Learned estimates of DFT results for possibly hypothetical materials (not calculations)

crystal & symmetry & system & method & remark & acceptor level (0/-) above E$_{v}$ [eV] \\
\hline
Mg$_{2}$P$_{4}$SiSn & I$\bar{4}$ & Li substituting for Mg & ML-r2SCAN with HSE06 band edges & further charges may be stable & 0.3 \\
CuBr·2H2O & P21/c & interstitial Br & ML-r2SCAN+rVV10 with HSE06 band edges & further charges may be stable & 1.0 \\
PSe$_{3}$Y & R3m & Y vacancy & ML-r2SCAN+rVV10 with HSE06 band edges & further charges may be stable & 0.4 \\
Ca$_{2}$CuNaS$_{3}$ & R3m & Na-on-Ca antisite & ML-HSE06 & further charges may be stable & 0.2 \\
BeTe$_{2}$Zn & R3m & Li substituting for Zn & ML-HSE06 & further charges may be stable & 0.0 \\
HfN$_{2}$NpTe & P2$_{1}$/m & Al substituting for Hf & ML-DD-RSH-CAM & further charges may be stable & 0.2 \\
C$_{4}$H$_{6}$F$_{4}$O$_{2}$ & P2$_{1}$/c & O vacancy & ML-r2SCAN with HSE06 band edges & further charges may be stable & 6.5 \\
CaO$_{8}$Te$_{3}$ & C2/c & Cl substituting for O & ML-HSE06 & further charges may be stable & 2.7 \\
gamma-lithium metaborate & - & F substituting for O & ML-HSE06 & further charges may be stable & 7.1 \\
BiLiS$_{2}$ & I$\bar{4}$2d & Bi vacancy & ML-r2SCAN with HSE06 band edges & further charges may be stable & 0.9 \\
tetragonal double perovskite GaO$_{6}$SbSr$_{2}$ & - & C substituting for O & ML-HSE06 & further charges may be stable & 2.9 \\
Cu$_{2}$HfMnS$_{4}$ & I$\bar{4}$2m & Pt substituting for S & ML-DD-RSH-CAM & further charges may be stable & 2.2 \\
YBO2Se & Cmc21 & F on O's site & ML-HSE06 & further charges may be stable & 2.9 \\
BaIn$_{2}$O$_{4}$ & Fddd & In-on-Ba antisite & ML-r2SCAN+rVV10 with HSE06 band edges & further charges may be stable & 2.7 \\
Ca$_{3}$P$_{6}$Si$_{4}$ & P2$_{1}$/m & C substituting for P & ML-HSE06 & further charges may be stable & 0.0 \\
Ba2CaWO6 & C2/m & Nb on W's site & ML-r2SCAN with HSE06 band edges & further charges may be stable & 1.1 \\
ScAlN2 & Pmc21 & Au on Al's site & ML-DD-RSH-CAM & further charges may be stable & 2.1 \\
Ga$_{2}$S$_{2}$Se & I4$_{1}$md & Se-on-Ga antisite & ML-HSE06 & further charges may be stable & 1.3 \\
K4ZnAs2 & R-3m & Cu on Zn's site & ML-HSE06 & further charges may be stable & 1.1 \\
CCuInS$_{4}$ & I$\bar{4}$ & S vacancy & ML-HSE06 & further charges may be stable & 2.1 \\
ErNaO$_{2}$ & C2/c & Ca substituting for Er & ML-r2SCAN with HSE06 band edges & further charges may be stable; 4f levels left out & 1.1 \\
BaTa$_{2}$O$_{6}$ (barium metatantalate) & P$\bar{3}$1m & F substituting for O & ML-DD-RSH-CAM & further charges may be stable & 6.7 \\
H$_{6}$MgNaRh & P$\bar{3}$1c & vanadium substituting for Rh & ML-HSE06 & further charges may be stable & 3.5 \\
GdS$_{3}$Si & R$\bar{3}$ & S-on-Si antisite & ML-r2SCAN+rVV10 with HSE06 band edges & further charges may be stable & 1.4 \\
Ag$_{2}$BeSe$_{4}$Sn & I$\bar{4}$ & Pm substituting for Sn & ML-HSE06 & further charges may be stable; 4f levels left out & 0.1 \\
Ba2Sr4N3I3 & P-3m1 & interstitial N & ML-r2SCAN with HSE06 band edges & further charges may be stable & 1.8 \\
B$_{2}$CaO$_{6}$Si & R$\bar{3}$ & Li substituting for Ca & ML-r2SCAN with HSE06 band edges & further charges may be stable & 1.8 \\
AlCoFeLi$_{10}$S$_{21}$Ti$_{6}$ & P1 & Fe vacancy & ML-DD-RSH-CAM & further charges may be stable & 1.4 \\
AsCdGeP & Cc & Al substituting for Ge & ML-HSE06 & further charges may be stable & 0.0 \\
O$_{3}$Sr & Aea2 & N substituting for O & ML-HSE06 & further charges may be stable & 3.1 \\
ordered ZnSe$_{0.75}$S$_{0.25}$ & P$\bar{1}$ & N substituting for Se & ML-r2SCAN+rVV10 with HSE06 band edges & further charges may be stable & 0.1 \\
AsCdPSi & Cc & N substituting for As & ML-r2SCAN with HSE06 band edges & further charges may be stable & 1.5 \\